Estimates, from a fitted model

For each compound: ML-estimated band gap [eV]; ML-estimated Vickers hardness H_V [GPa]; ML-estimated thermal conductivity [W/m·K]; ML-estimated low-frequency dielectric constant; ML-estimated Debye temperature [K]
Sr1.3Ca0.7O3 is 4.2, 4.79, 2.00, 12, 410
Cs1.4Rb0.6ZnGe3S8 is 3.3, 2.18, 0.83, 8, 210
Al0.63Ga1.37HgS4 is 3.0, 2.80, 1.10, 11, 250
Ge0.02Pb0.95Se0.98S0.05 is 0.26, 0.52, 1.29, 260, 170
Se2INC2 is 3.2, 1.52, 2.56, 5.2, 140
rhombohedral Si0.02P0.98 (R-3m) is 1.5, 3.42, 8.7, 14, 390
CaIn2Al2O7 is 4.4, 7.4, 4.31, 11, 460
In8S1.5Te13.5 is 1.0, 1.27, 0.56, 24, 160
Rb2AgBi0.1Sb0.9H6 is 1.9, 1.37, 0.98, 10, 190
Bi2Te2.5Se0.5 is 0.23, 0.97, 1.08, 110, 160
In2AlCs3AsP3 is 1.4, 2.78, 0.95, 12, 180
CsNb3Se2O12 is 3.5, 4.56, 1.57, 33, 320
KSbAs2O8 is 3.9, 3.16, 4.15, 8, 320
K11Mn6Hg2P13 is 0.9, 2.53, 1.51, 11, 240
Ca0.4Cd0.6O is 3.2, 4.79, 4.47, 16, 410
Cl6K3NTb2 is 3.7, 1.37, 0.87, 8, 220
CdAl4As4S is 2.2, 4.76, 7.5, 10, 330
TiCo0.24Ni0.76O3 is 2.3, 7.7, 3.42, 22, 590
tetragonal As2Hg0.97Cd0.03Se4 (I-4) is 1.5, 0.84, 0.65, 29, 150
Li6Ga6Si3Ru2Se22 is 2.1, 3.32, 1.39, 9, 230
orthorhombic Bi2ZnCs2Te5 (Pnma) is 0.65, 0.97, 0.375, 19, 130
KPNaS3 is 3.6, 1.22, 1.11, 7.6, 240
orthorhombic La5IO7 (Ibca) is 4.8, 5.2, 2.58, 17, 310
Cu0.99Fe0.01O is 1.5, 4.46, 6.6, 12, 330
La0.95Sr0.05CuSO is 3.1, 3.61, 2.12, 18, 340
Zn2As2Se3O2 is 2.3, 1.98, 1.40, 14, 210
Ba2.55Sr0.45Ga2Ge4O14 is 4.6, 7.0, 1.99, 10, 390
Ba0.6Lu0.4FeO2.833 is 1.8, 8.7, 3.28, 24, 420
Fe3TlYB7O17 is 2.4, 11.4, 4.89, 12, 560
Nb2H15N6Cl7 is 3.4, 1.01, 1.45, 5.9, 270
Sr3La2P4S16 is 3.4, 2.32, 0.99, 11, 270
K3Ta2AsTe10.94Se0.06 is 0.9, 1.08, 0.60, 16, 140